Predictions of a model fitted to DFT

Compound & Symmetry & Case & Theory & Remark & Result \\
\hline
Y2O3 & C2/m & cadmium replacing oxygen & ML-DD-RSH-CAM & further charges may be stable & acceptor ionization energy (0/−1) 5.4 eV \\
Ga5Mg3Sr4 & P63/mmc & - & ML-r²SCAN+rVV10 & - & shear elastic modulus 29 GPa \\
a-Sb65Se35 (at.%) & - & - & ML-HSE & a learned potential made the glass & predicted band gap excluding tail states 1.3 eV \\
Cr21SiRh7S2O42 & R3 & - & ML-r²SCAN and HSE06 & - & total (electronic + ionic) dielectric constant 11 \\
Y2ZrGeSe6 & R-3m & - & ML-r²SCAN+rVV10 & - & effective mass of electrons 0.6 m0 \\
CaSe(100)/Ca4As2O(001) interface, fit 2 & - & - & ML-r²SCAN+rVV10 with HSE06 band edges & - & valence band lineup (CaSe measured from Ca4As2O) -1.0 eV \\
amorphous Si75Al17Sr8 oxide & - & - & ML-r²SCAN & a learned potential made the glass & E_form -3.0 eV atom⁻¹ \\
HgCs2O2 & I4/mmm & - & ML-HSE & - & high-frequency dielectric constant 3.0 \\
Pd2CsAs2 & Pnma & - & ML-r²SCAN & - & ΔHf -0.5 eV atom⁻¹ \\
Ag2In3 & P-3m1 & - & ML-r²SCAN & - & bulk resistivity at room temperature 12 micro-ohm cm \\
P2S3 & R-3m & - & ML-r²SCAN+rVV10 & - & effective mass of a hole (m*h) 0.5 m0 \\
AlCuSe2(101) & I-42d & - & ML-RPBE & - & H adsorption energy (RPBE) 0.5 eV \\
GaSbTe & Pnma & at a temperature of 300 K & ML-r²SCAN & - & κL (isotopically pure) 5 W m⁻¹ K⁻¹ \\
AgRe on amorphous HfSiO4 & - & - & ML-r²SCAN & a learned potential made the glass & unrelaxed Wad 0.4 J/m² \\
GeSb2S4 & R-3m & S migration by the vacancy mechanism, charge: -2, path: the easiest & ML-HSE06 on a learned potential's paths & - & migration energy 0.7 eV \\
Co3MgSe4 & P-4m2 & - & ML-r²SCAN+rVV10 & without LO-TO splitting & ω_max(Γ) 302 1/cm \\
ordered Ga0.25Al1.75O3 & R-3 & nitrogen replacing oxygen & an ML model of the study of a defect (r²SCAN, against HSE06's band edges) & further charges may be stable & energy of formation of the defect with the Fermi energy at the gap centre, in the growth limit that favours it 2.5 eV \\
Ag3BaTe3 & P63/m & - & ML-r²SCAN & - & ΔHf -0.6 eV atom⁻¹ \\
V2Sr5N6 & C2/c & - & ML-r²SCAN & - & shear elastic modulus 38 GPa \\
NbGe15B8P8(100) & C2 & - & ML-r²SCAN & - & ionization energy 4.9 eV \\
In0.125Ga0.875As0.9375P0.0625/GaAs on InP(001) & - & - & ML-HSE06 + SOC & this method failed a lab check & conduction band lineup (GaAs measured from In0.125Ga0.875As0.9375P0.0625) 0.1 eV \\
Co4HfAs2 & P42/mnm & - & ML-r²SCAN+rVV10 & - & shear elastic modulus 74 GPa \\
Al0.1875Ga0.8125As0.3125P0.6875/ZnxCd1−xS (x = 0.8125) interface, (001) orientation, at the in-plane lattice constant of GaP & - & - & ML-HSE06 + SOC & this method failed a lab check & valence band lineup (Al0.1875Ga0.8125As0.3125P0.6875 measured from Zn0.8125Cd0.1875S) 1.2 eV \\
Pt2MgCaSi2 & P-3m1 & - & ML-r²SCAN, quasi-harmonic to first order & - & r²SCAN orientation-averaged coefficient of linear thermal expansion at room temperature 13 ppm/K \\